# Machine-learning estimates for materials that may not exist (not simulated directly)

[ML-r²SCAN with HSE06 band edges] VB₂ on a ZnO(0001̄) substrate (remark: this method failed a lab check): electron Schottky barrier = -0.06 eV
[ML-r²SCAN with HSE06 band edges] TiSe on a Ga₂AsP(001) substrate (remark: this method failed a lab check): electron Schottky barrier = 1.18 eV
[ML-r²SCAN with HSE06 band edges] VH₂ on a diamond(001) substrate (remark: this method failed a lab check): electron Schottky barrier = 4.00 eV
[ML-r²SCAN with HSE06 band edges] LaGa₂ on a Si(001) substrate, with Mg segregation (remark: this method failed a lab check): electron Schottky barrier = 0.25 eV
[ML-r²SCAN with HSE06 band edges] ZrSi on a ZnO(0001̄) substrate (remark: this method failed a lab check): electron Schottky barrier = 0.13 eV
[ML-r²SCAN with HSE06 band edges] YCu₂ on a β-Ga₂O₃(010) substrate (remark: this method failed a lab check): electron Schottky barrier = 0.16 eV
[ML-r²SCAN with HSE06 band edges] Ti3Ir on α-Ga2O3(0001) (remark: this method failed a lab check): electron Schottky barrier = -0.02 eV
[ML-r²SCAN with HSE06 band edges] Ti₃Ga on a SiGe(110) substrate (remark: this method failed a lab check): electron Schottky barrier = 0.52 eV
[ML-r²SCAN with HSE06 band edges] ZrNi on Si(001), with segregated Pd (remark: this method failed a lab check): electron Schottky barrier = 0.43 eV
[ML-r²SCAN with HSE06 band edges] NiSi on a 4H-SiC(0001) substrate (remark: this method failed a lab check): electron Schottky barrier = 1.47 eV
[ML-r²SCAN with HSE06 band edges] TaRu on a β-Ga₂O₃(100) substrate (remark: this method failed a lab check): electron Schottky barrier = 0.36 eV
[ML-r²SCAN with HSE06 band edges] V₂C on an InP(110) substrate (remark: this method failed a lab check): electron Schottky barrier = 0.27 eV